Estimated by a model fitted to DFT

We ran surrogate r2SCAN+rVV10 on a NiB(010) [Cmcm]/Ga(111) [Cmce] stack and found that its work of separation is 2.21 J/m². When a ScGe2(010) [Cmcm]/Nb3Ge(100) [Pm-3n] stack is calculated with surrogate r2SCAN+rVV10, the work of separation is 3.48 J/m².